A fitted model's guesses for known or invented materials (not simulated directly):

Crystal, Space group, Case, Functional, Surface energy [J/m²]
TeSe2O6, P2_1, (201) facet, ML-r2SCAN+rVV10, 0.41
ordered Mg0.6Cd0.4SiSb0.6As1.4, C2, (210) facet, ML-r2SCAN+rVV10, 0.77
Na4(CN)2(CN2), I-42d, (001) surface, ML-DFT-r2SCAN, 0.33
HfFeSi, Imma, (103) facet, ML-DFT-r2SCAN, 2.33